A fitted model's guesses for known or invented materials (not simulated directly).

We ran ML-r2SCAN shifted to the HSE06 gap on Ba$_3$Ga$_3$VSi$_2$O$_{14}$ (space group P321) and found that its energy at which direct absorption first reaches 10 per micrometre is 4.9 eV.

When MgGa$_2$Te$_4$ (space group P$\bar{4}$2m) is calculated with ML-r2SCAN+rVV10 shifted to the HSE06 gap, the energy at which direct absorption first reaches 10 per micrometre is 2.5 eV.